Surrogate-model predictions

ML-predicted HSE predicts that a K–Cr defect pair (K_i–Cr_i) in ferroelectric orthorhombic HfO2 (remark: shallow levels aren't counted) has a (-3/-1) transition level below the conduction band of 0.34 eV.
ML-estimated HSE gives a Ti–Sb defect pair (Ti_Ga–Sb_Ga) in monoclinic Ga2O3 (remark: shallow levels aren't counted) a (+1/+2) double donor level below the conduction band of 1.1 eV.
ML-predicted HSE predicts that a Fe–Be defect pair (Fe_i–Be_Zr) in m-ZrO2 (remark: shallow levels aren't counted) has a (-1/0) acceptor level below the conduction band of 2.18 eV.